Properties predicted by machine learning for known or invented materials (not first-principles results):

[ML-r2SCAN+rVV10] amorphous Ge12P3Te85 (remark: a learned potential made the glass): density = 5.50 g/cm³
[ML-r2SCAN+rVV10] amorphous P31Al30Si22Ti17 oxide (remark: a learned potential made the glass): density = 2.65 g/cm³
[ML-r2SCAN meta-GGA] W0.63P0.19Y0.12Al0.06 glass (remark: a learned potential made the glass): density = 12.99 g/cm³
[ML-r2SCAN meta-GGA] Ni0.58Al0.23Ba0.16In0.03 glass (remark: a learned potential made the glass): density = 6.03 g/cm³
[ML-r2SCAN+rVV10] amorphous Al97La3 oxide (remark: a learned potential made the glass): density = 3.31 g/cm³
[ML-r2SCAN+rVV10] Ge0.37Te0.36P0.27 glass (remark: a learned potential made the glass): density = 4.88 g/cm³
[ML-r2SCAN meta-GGA] Fe0.81P0.15W0.04 glass (remark: a learned potential made the glass): density = 7.89 g/cm³
[ML-r2SCAN+rVV10] Ta0.62Y0.3Ti0.04Zn0.04O2.12 glass (remark: a learned potential made the glass): density = 7.09 g/cm³
[ML-r2SCAN+rVV10] amorphous W21.9P3.6O74.6 (remark: a learned potential made the glass): density = 5.00 g/cm³
[ML-r2SCAN+rVV10] amorphous Ge32W19Te49 (remark: a learned potential made the glass): density = 6.73 g/cm³
[ML-r2SCAN+rVV10] Ta0.51Bi0.33Ti0.16O2.09 glass (remark: a learned potential made the glass): density = 7.67 g/cm³
[ML-r2SCAN+rVV10] Hf0.34La0.33Al0.18Ti0.15O1.75 glass (remark: a learned potential made the glass): density = 6.58 g/cm³
[ML-r2SCAN+rVV10] amorphous Si49Hf34K17 oxide (remark: a learned potential made the glass): density = 4.52 g/cm³
[ML-r2SCAN+rVV10] amorphous La52Te26Ge22 oxide (remark: a learned potential made the glass): density = 5.67 g/cm³
[ML-r2SCAN+rVV10] amorphous B80Si13Na7 oxide (remark: a learned potential made the glass): density = 2.05 g/cm³
[ML-r2SCAN+rVV10] In0.37Mg0.33Ge0.3O1.48 glass (remark: a learned potential made the glass): density = 5.15 g/cm³